None of the values below was calculated or measured; each is a machine-learned estimate of what the named method would yield. Some random noise has been added.

The minimum segregation energy (interface minus semiconductor interior, at the most favourable site) obtained with surrogate r2SCAN meta-GGA for the P_Ge substitutional defect at the interface between Yb3Si5 and Ge (100) (remark: an idealized interface) is about -1.5 eV.
The interface segregation energy (lowest-energy interface site minus semiconductor bulk site) obtained with surrogate r2SCAN meta-GGA for substitutional sulfur at the plane of contact between MoSi2 (MoSi2 type) and Ge (110) (remark: an idealized interface) is -3.1 eV.
What does surrogate HSE06 hybrid DFT give for the Eb (neutral defects, positive means attraction) of a defect pair of interstitial Cu and Br substituting for As in GaAs? -0.38 eV.
For the relaxed film-substrate work of separation for the CoAl (110)/WSi-terminated W5Si3 (110) boundary decorated with 0.46 ML of chlorine (remark: not checked against measurements), the surrogate r2SCAN meta-GGA value is 0.2 J m-2.
Turning to the P_Si substitutional defect at the Si (100) face beneath a layer of HfGe2 (C49) (remark: an idealized interface), the surrogate r2SCAN meta-GGA interface segregation energy (referenced to the dopant inside the semiconductor, negative if the best interface site attracts it) amounts to -1.0 eV.
At the surrogate r2SCAN meta-GGA level, the relaxed separation work for a layer of In (101) on a substrate of VSi-terminated V3Si (001) with hydrogen impurities at 9.2e14 cm⁻² sandwiched between them (remark: not checked against measurements) is 0.9 J m-2.
This section concerns the Au_i defect held at a complex of one vacancy and three In on adjoining lattice sites in elemental silicon-I, whose attachment energy (one extra neutral interstitial joining a neutral cluster, positive if bound) in surrogate HSE06 hybrid DFT is 3.0 eV.
Surrogate r2SCAN meta-GGA puts the segregation energy (minimum dopant energy over interface sites minus its energy within the semiconductor) for the zinc-on-Si substitution at the interface of Si (110) with an overlayer of Os (remark: an idealized interface) at -2.1 eV.
Our surrogate HSE06 hybrid DFT estimate of the binding energy (positive if they attract) (between neutral defects) for the Li–W complex (Li_i–W_Zr) in monoclinic zirconium oxide (P2_1/c) is about 3.4 eV.
Our surrogate r2SCAN meta-GGA estimate of the segregation energy (dopant energy at the best interface site minus that inside the semiconductor) for the Ru_i defect at the interface of Ni on SiGe (110) (remark: an idealized interface) is -2.6 eV.
The surrogate HSE06 hybrid DFT value of the pair binding energy (neutral defects, isolated defects minus complex) for a Ga–Ni defect pair (Ga_Ge–Ni_i) in zinc-blende Si0.5Ge0.5 (an ordered alloy) is 1.4 eV.
Applied to the complex formed by Al in an interstitial position and Au in an interstitial position in 2H-WSe₂, surrogate HSE06 hybrid DFT gives the pairing energy for neutral pair from neutral constituents (positive = bound) as 1.0 eV.
The predicted relaxed work of separation for RuAl (110) on W2C (101) with 1.2e15 fluorine atoms per square centimetre where the two meet (remark: not checked against measurements), using surrogate r2SCAN meta-GGA, is about 0.57 J m-2.
We report the surrogate HSE06 hybrid DFT E_bind (neutral pair from neutral constituents, energy released on pairing) for N on Ge's site next to Ti on Ge's site in diamond-cubic Ge (Fd-3m) as about 2.1 eV.
